Task: estimate the ML-r2SCAN and HSE06 result for triclinic Am2CuSi2Se2O12 [#2].
Answer: static permittivity 9.4

Q: What does ML-r2SCAN and HSE06 give for rhombohedral RbRhH6 [#148]?
A: The static permittivity is 6.22.

Q: What does ML-r2SCAN and r2SCAN+rVV10 give for SrCa4Se5 [I4/mmm]?
A: The static permittivity is 10.8.

Q: What does ML-r2SCAN and r2SCAN+rVV10 give for orthorhombic Sr2MgBiAs [#36]?
A: The static permittivity is 15.2.

Q: What does ML-DFT-r2SCAN give for orthorhombic CsNbN2 [#61]?
A: The static permittivity is 16.3.

Task: estimate the ML-r2SCANh result for K2CdSnTeSeS2 [Cm].
Answer: static permittivity 9.0

Task: estimate the ML-r2SCAN+U and HSE06 result for monoclinic CaCoO3 [#11].
Answer: static permittivity 13.1

Task: estimate the ML-DFT-r2SCAN result for monoclinic Ba3LaAlGeO8 [#4].
Answer: static permittivity 17.9

Q: What does ML-r2SCAN+U and HSE06 give for triclinic Sr4La2Y4Am2O21 [#2]?
A: The static permittivity is 17.6.

Q: What does ML-r2SCANh give for Li2Ge6O13 [C2/m]?
A: The static permittivity is 11.5.

Task: estimate the ML-DFT-r2SCAN result for orthorhombic Cs3Ga2(AsO4)3 [#36].
Answer: static permittivity 7.2

Q: What does ML-DFT-r2SCAN give for orthorhombic AgTeO2(CrO3) [#60]?
A: The static permittivity is 12.7.